Compound	Method	Remark	Result
cubic CdSe (110)/cubic NaCl (110) stack	ML-r²SCAN+rVV10 with HSE06 band edges	-	valence band lineup (CdSe measured from NaCl) 2.6 eV
tetragonal Cu2ZnGeS4 (110)/trigonal BaMg2P2 (0001) stack	ML-r²SCAN+rVV10 with HSE06 band edges	-	valence band lineup (Cu2ZnGeS4 measured from BaMg2P2) -0.4 eV
P63/mmc CuAlO2(10-10) on P3221 SiO2(10-10)	ML-r²SCAN+rVV10 with HSE06 band edges	-	valence band lineup (CuAlO2 measured from SiO2) 3.0 eV
cubic SrF2 (111)/zircon-type HfSiO4 (100) stack	ML-r²SCAN+rVV10 with HSE06 band edges	-	valence band lineup (SrF2 measured from HfSiO4) -1.4 eV
zircon-type TaBO4 (110)/orthorhombic KCuO2 (010) stack	ML-r²SCAN+rVV10 with HSE06 band edges	-	valence band lineup (TaBO4 measured from KCuO2) -3.8 eV
orthorhombic InS (100)/L-Mg2NF (001) stack, fit 2	ML-r²SCAN+rVV10 with HSE06 band edges	-	valence band lineup (InS measured from Mg2NF) -1.4 eV
R-3m MgCN2(11-20) on 4H SiC(0001)A	ML-r²SCAN+rVV10 with HSE06 band edges	-	valence band lineup (MgCN2 measured from SiC) -1.4 eV
monoclinic LaTaO4 (100)/cubic InP (110) stack	ML-r²SCAN+rVV10 with HSE06 band edges	-	valence band lineup (LaTaO4 measured from InP) -3.0 eV
orthorhombic AlGaN2 (100) [wurtzite (11-20)]/tetragonal ZnP2 (001) stack	ML-r²SCAN+rVV10 with HSE06 band edges	-	valence band lineup (AlGaN2 measured from ZnP2) -1.2 eV
cubic ZnSe (100)/tetragonal CaMoO4 (112) stack	ML-r²SCAN+rVV10 with HSE06 band edges	-	valence band lineup (ZnSe measured from CaMoO4) 3.4 eV
fluorite-type HgF2 (100)/orthorhombic BaTiO3 (100) stack	ML-r²SCAN+rVV10 with HSE06 band edges	-	valence band lineup (HgF2 measured from BaTiO3) -0.8 eV
F-43m NbFeSb(110) on P63/mmc MoSe2(0001)	ML-r²SCAN+rVV10 with HSE06 band edges	-	valence band lineup (NbFeSb measured from MoSe2) 0.4 eV
orthorhombic La2TiO5 (001)/cubic ZnS (110) stack	ML-r²SCAN+rVV10 with HSE06 band edges	-	valence band lineup (La2TiO5 measured from ZnS) -1.5 eV
tetragonal InGaP2 (100) [zincblende (110)]/cubic BP (111)B stack	ML-r²SCAN+rVV10 with HSE06 band edges	-	valence band lineup (InGaP2 measured from BP) -0.2 eV
antiperovskite Sr3BiN (100)/zinc-blende AlSb (110) stack	ML-r²SCAN+rVV10 with HSE06 band edges	-	valence band lineup (Sr3BiN measured from AlSb) 0.4 eV
tetragonal BaTiO3 (210)/tetragonal CuBSe2 (103) stack	ML-r²SCAN+rVV10 with HSE06 band edges	-	valence band lineup (BaTiO3 measured from CuBSe2) -2.4 eV
cubic Si (111)/cubic SiC2N4 (110) stack	ML-r²SCAN+rVV10 with HSE06 band edges	-	valence band lineup (Si measured from SiC2N4) 2.1 eV
hexagonal K3Sb (10-11)/cubic CdS (110) stack	ML-r²SCAN+rVV10 with HSE06 band edges	-	valence band lineup (K3Sb measured from CdS) 1.8 eV
I-4m2 KGa3(112) on P41212 SiO2(001)	ML-r²SCAN+rVV10 with HSE06 band edges	-	valence band lineup (KGa3 measured from SiO2) 5.1 eV
P-31m Li2ZrF6(10-10) on R-3 La4Ti3O12(0001)	ML-r²SCAN+rVV10 with HSE06 band edges	-	valence band lineup (Li2ZrF6 measured from La4Ti3O12) -3.8 eV
rhombohedral Ba2PCl (0001)/cubic Si (111) stack	ML-r²SCAN+rVV10 with HSE06 band edges	-	valence band lineup (Ba2PCl measured from Si) 0.0 eV
monoclinic YTaO4 (001)/orthorhombic KO (010) stack	ML-r²SCAN+rVV10 with HSE06 band edges	-	valence band lineup (YTaO4 measured from KO) -2.6 eV
Fdd2 PtF4(110) on Fm-3m HfO2(111), fit 2	ML-r²SCAN+rVV10 with HSE06 band edges	-	valence band lineup (PtF4 measured from HfO2) -0.3 eV
tetragonal AlInAs2 (112) [zincblende (110)]/cubic YNiBi (110) stack	ML-r²SCAN+rVV10 with HSE06 band edges	-	valence band lineup (AlInAs2 measured from YNiBi) -0.9 eV
orthorhombic PbZrO3 (001)/rhombohedral NaRhO2 (10-14) stack	ML-r²SCAN+rVV10 with HSE06 band edges	-	valence band lineup (PbZrO3 measured from NaRhO2) -0.9 eV
Fd-3m ZnAl2O4(110) on I-42d MgGeAs2(001)	ML-r²SCAN+rVV10 with HSE06 band edges	-	valence band lineup (ZnAl2O4 measured from MgGeAs2) -3.3 eV
chalcopyrite CuInTe2 (110)/rhombohedral RbTbSe2 (10-14) stack	ML-r²SCAN+rVV10 with HSE06 band edges	4f levels left out	valence band lineup (CuInTe2 measured from RbTbSe2) 0.9 eV
cubic SrF2 (110)/antifluorite Li2O (111) stack	ML-r²SCAN+rVV10 with HSE06 band edges	-	valence band lineup (SrF2 measured from Li2O) -3.8 eV
cubic ZrOS (110)/tetragonal AgInS2 (101) stack	ML-r²SCAN+rVV10 with HSE06 band edges	-	valence band lineup (ZrOS measured from AgInS2) -1.0 eV
tetragonal PtS (110)/hexagonal Sc2O2S (0001) stack	ML-r²SCAN+rVV10 with HSE06 band edges	-	valence band lineup (PtS measured from Sc2O2S) 0.8 eV
P-3m1 CaCd2As2(10-11) on Pnma Sb2S3(100)	ML-r²SCAN+rVV10 with HSE06 band edges	-	valence band lineup (CaCd2As2 measured from Sb2S3) 1.4 eV
Cmcm InPO4(010) on Fd-3m Si(100)	ML-r²SCAN+rVV10 with HSE06 band edges	-	valence band lineup (InPO4 measured from Si) -2.9 eV